# Predictions of a model fitted to DFT for known or invented materials (not first-principles results)

[ML-DFT (r2SCAN)] LiScSi₂O₆ [C2/c, #15], temperature: 300 K: κ_lat without phonon-isotope scattering = 4.6 W/(m K)
[ML-r2SCAN+D3] melt-quenched amorphous Ge₁₇Si₈Te₄₈Se₂₇ (remark: a learned potential made the glass): per-atom formation energy = -0.06 eV/atom
[ML-DFT (r2SCAN)] Ce₂TaS₆ (10-1) [P2₁/c, #14]: adsorption energy E_ads of F at the r2SCAN level = -0.77 eV
[ML-r2SCAN+rVV10] BBi [P-4m2, #115], (Bi_B + B_Bi) defect complex, charge: 0: energy cost of swapping two nearby atoms = 4.26 eV
[ML-DFT (r2SCAN)] Ti2PtMn2La2 [P-43m]: shear modulus G = 25.9 GPa
[ML-DFT (r2SCAN)] LiTaO₂F₂ [P2₁/c, #14]: B_0 = 75 GPa
[ML-r2SCAN+rVV10 with HSE06 band edges] MgMnCdCl6 [P21/c], Ir on Cl's site (remark: further charges may be stable): acceptor level (0/-1) above E_v = 2.57 eV
[ML-DFT (r2SCAN)] KTbP₂O₇·2H₂O [P2₁/c, #14]: CBM effective mass = 0.52 m_0
[ML-r2SCAN+rVV10 with HSE06 band edges] orthorhombic LaOS(110)/antifluorite Na₂O(111): valence band offset ΔE_v (positive if lower in the substrate) = 1.28 eV
[ML-DFT (r2SCAN)] ScWN₃ (01-15) [R3c, #161]: γ_surf = 1.64 J/m²
[ML-hybrid DFT (HSE06)] MgSnO₂F₂ [Pmma, #51]: predicted E_gap = 3.91 eV
[ML-r2SCAN with HSE06 band edges] LaRh2 on Si(001), with segregated As (remark: this method failed a lab check): Φ_Bn = 0.44 eV
[ML-DFT (r2SCAN)] Am4C2Cl5 [Immm], (001) surface: γ_surf = 0.23 J/m²
[ML-r2SCAN+rVV10 with HSE06 band edges] cubic Si(100)/trigonal SnSe₂(0001): valence band offset ΔE_v (positive if lower in the substrate) = 0.31 eV
[ML-DFT (r2SCAN)] Ni2Sb2O7 [C2/m]: CBM effective mass = 0.33 m_0
[ML-r2SCAN+rVV10] melt-quenched amorphous 73.4SiO₂·17.1Na₂O·9.5B₂O₃ (remark: a learned potential made the glass): mass density (ρ) = 2.25 g cm⁻³
[ML-DFT (r2SCAN)] SrGa₂As₂O₇ [Cc, #9], temperature: 300 K: κ_lat without phonon-isotope scattering = 1.81 W/(m K)
[ML-hybrid DFT (HSE06)] Cs₉SbTe₃ [P4/mmm, #123], N at the Te position (remark: further charges may be stable): acceptor level (0/-1) above E_v = 1.44 eV
[ML-r2SCAN with HSE06 band edges] AuAl2 on Si(001), with segregated S (remark: this method failed a lab check): Φ_Bn = 0.54 eV
[ML-r2SCAN+rVV10] monolayer BiOCl on RuAl(110): energy per unit area to separate the interface into unrelaxed slabs = 0.52 J/m²
[ML-DFT (r2SCAN)] melt-quenched amorphous Si₄₀Sb₃₀Se₃₀ (remark: a learned potential made the glass): ε(0) = 16.2
[ML-DFT (r2SCAN)] film of GaY on a-Al₂O₃ (remark: a learned potential made the glass): work per unit area to separate the interface without relaxation = 2.74 J/m²
[ML-r2SCAN+rVV10] C₁₇H₁₄N₄Si [P2₁, #4]: hole effective mass m_p* = 8.0 m_0
[ML-DFT (r2SCAN)] film of NbGa on a-ZrO₂ (remark: a learned potential made the glass): work per unit area to separate the interface without relaxation = 1.43 J/m²